Estimates, from a fitted model

# ML-estimated volume per atom V₀ [Å^3]; ML-estimated formation energy [eV/at.]; ML-estimated melting point [kelvins]
CoCaAlF7 | 12.3, -3.49, 1200
Ni13Si2AlO24 | 9.4, -1.55, 1500
Ga3Bi5F12 | 16.9, -2.13, 810
AlTa4S8 | 18.5, -1.22, 1800
K10C6O | 27, -0.22, 860
LiFeAs0.95Nd0.05HO5 | 10.3, -1.70, 1100
Bi17Cd5O43V5 | 15.1, -1.59, 1200
Rb2ZnSe2 | 32, -1.23, 1100
Sr15Tb2Nd3 | 49, 0.00, 980
Rb2Cr2PHO10 | 15.7, -1.97, 750
Cs2SnPd3S6 (space group Fmmm, orthorhombic) | 27, -0.76, 1000
P5Rh3 | 14.9, -0.68, 1700
Ba3Ta2Zn0.91Cd0.09O9 | 13.8, -3.15, 2100
Na2Mn3H4N3O16 | 10.6, -1.14, 640
LaIrPb2 | 25, -0.54, 1500
LiTaSe2O7 (space group Cmc21) | 13.5, -1.80, 1100
Rb5CsNiSi2O8 | 19.1, -2.28, 1300
Rb3Ga6SeBr17 | 33, -1.30, 640
CsSSeF3O3 | 18.3, -1.80, 490
ZrTiNO | 11.2, -2.44, 2500
C7H5Cl6OBi | 16.9, -0.30, 480
Cs2BaO2 | 28, -1.88, 1100
Ca4Mg0.99Zn0.01B4H6C2O18 | 9.8, -2.37, 1100
TmCrSb3 | 24, -0.51, 1300
BaSrCaWS6 (space group Cm, monoclinic) | 25, -1.67, 1400
NdAgS2 | 22, -1.54, 1500
Sn0.9Si0.1 | 28, -0.01, 530
B3H4C4Re2O10 | 12.4, -1.27, 790
DyFePO | 14.8, -2.13, 1900
RbScH2P2O8 | 12.8, -2.57, 1100
Fe3C7S2O7 | 16.6, -0.74, 800
La0.25Ca0.75TiO3 | 11.6, -3.50, 2100